Learned estimates of DFT results for materials that may not exist (not calculations)

ML MoSe2/NiSi2(111) was studied in ML-r²SCAN+rVV10, where its unrelaxed W_sep equals 0.39 J m⁻².
monolayer SnSe on RuO2(110) was studied in ML-r²SCAN+rVV10 with HSE06 band edges (remark: this method failed a lab check), where its n-SBH equals 0.99 eV.
TiTe2 (P-3m1, No. 164) was studied in ML-optB86b-vdW, where its ΔEf equals -0.72 eV per atom.
Ag2BiTe4As (Fdd2) was studied in ML-HSE06 hybrid DFT, where its high-frequency dielectric constant ε∞ equals 23.9.